# Estimates from a network trained on simulations for materials that may not exist (not calculations)

ML-r²SCAN run on largely disordered Zr on a-HfSiO4, with 2 O/nm² at the interface (remark: a learned potential made the glass) finished: ideal work of separation with unrelaxed surfaces = 2.8 J m⁻²
ML-r²SCAN run on 3C-SiC(100)–V2AlC interface finished: interface energy E_int = 1.4 J m⁻²